yttrium thorium selenide (Y<sub>2</sub>ThSe<sub>4</sub>) [No. 74]
functional: ML-r2SCAN+rVV10
predicted band gap: 0.0 eV

yttrium niobium cobalt silicide (YNb<sub>2</sub>Co<sub>18</sub>Si<sub>15</sub>) [No. 65]
functional: ML-r2SCAN
predicted band gap: 0.0 eV